Estimates for ideal, clean interfaces

According to ML-r2SCAN+rVV10, rhombohedral Al2O3 (11-23) on a M'-type GdTaO4 (010) substrate has a work of separation W_sep of 1.4 J m⁻².